{"compound": "phosphorus pentachloride (PCl5)", "space_group": "Pbcm", "method": "ML-r2SCAN+rVV10", "mass-specific isochoric heat capacity at 298 K [kJ/(kg K)]": 0.631}
{"compound": "Ag2BeGeS4", "space_group": "I-4", "method": "ML-r²SCAN", "mass-specific isochoric heat capacity at 298 K [kJ/(kg K)]": 0.411}
{"compound": "Ca2Mg2SnSi", "space_group": "P4mm", "method": "ML-r²SCAN", "mass-specific isochoric heat capacity at 298 K [kJ/(kg K)]": 0.504}
{"compound": "Ir4Al13Ga4", "space_group": "F-43m", "method": "ML-r²SCAN", "mass-specific isochoric heat capacity at 298 K [kJ/(kg K)]": 0.335}
{"compound": "SrSiAs2", "space_group": "I-42d", "method": "ML-r2SCAN+rVV10", "mass-specific isochoric heat capacity at 298 K [kJ/(kg K)]": 0.343}
{"compound": "MgZn2WO6", "space_group": "C2/c", "method": "ML-r²SCAN", "mass-specific isochoric heat capacity at 298 K [kJ/(kg K)]": 0.430}
{"compound": "Tb3CuSnS7", "space_group": "P63", "method": "ML-r²SCAN", "mass-specific isochoric heat capacity at 298 K [kJ/(kg K)]": 0.308}
{"compound": "Ga4SnS8", "space_group": "C2/m", "method": "ML-r²SCAN", "mass-specific isochoric heat capacity at 298 K [kJ/(kg K)]": 0.447}
{"compound": "K2PO3F", "space_group": "Pnma", "method": "ML-r²SCAN", "mass-specific isochoric heat capacity at 298 K [kJ/(kg K)]": 0.739}
{"compound": "CsLa2Cl7", "space_group": "P2/c", "method": "ML-r2SCAN+U+rVV10", "mass-specific isochoric heat capacity at 298 K [kJ/(kg K)]": 0.363}
{"compound": "SrAsF5", "space_group": "Pbcm", "method": "ML-r²SCAN", "mass-specific isochoric heat capacity at 298 K [kJ/(kg K)]": 0.595}
{"compound": "Rb2B2O4", "space_group": "Pbam", "method": "ML-r²SCAN", "mass-specific isochoric heat capacity at 298 K [kJ/(kg K)]": 0.519}
{"compound": "CoCu(CO3)(OH)", "space_group": "P63/m", "method": "ML-r2SCAN+rVV10", "mass-specific isochoric heat capacity at 298 K [kJ/(kg K)]": 0.641}
{"compound": "Ba2Ag(BO3)2", "space_group": "C2/m", "method": "ML-r²SCAN", "mass-specific isochoric heat capacity at 298 K [kJ/(kg K)]": 0.390}
{"compound": "MgMn3TlO8", "space_group": "P2", "method": "ML-r2SCAN+U", "mass-specific isochoric heat capacity at 298 K [kJ/(kg K)]": 0.452}
{"compound": "HfZrSn2Te4O4", "space_group": "Cmcm", "method": "ML-r²SCAN", "mass-specific isochoric heat capacity at 298 K [kJ/(kg K)]": 0.246}